Estimates, from a fitted model

Columns: ML-estimated lattice constant a [ångströms]; ML-estimated Youngs modulus [GPa]; ML-estimated Debye temperature [K]; ML-estimated volume per atom [Å³]
Ni(PdAl)$_2$ (P4/mbm): 4.811 159 342 13.53
Ta$_2$AgC (P6$_3$/mmc): 3.094 198 286 14.52
tetragonal GdGe2Os2 (I4/mmm): 4.113 173 273 17.71
Fe$_{0.2}$Sb$_{1.8}$Te$_3$ (R$\bar{3}$m): 4.326 49.2 169 30.9
Na$_3$Sr$_3$GaSb$_4$ (P6$_3$mc): 9.87 43.0 212 31.6
CsCdAu3C6N6 (P312): 7.47 23.3 155 21.0
Sr$_2$La$_2$CoMo$_2$O$_{12}$ (R$\bar{3}$m): 4.945 135 387 12.91
TbCoB (P6/mmm): 4.065 140 347 14.78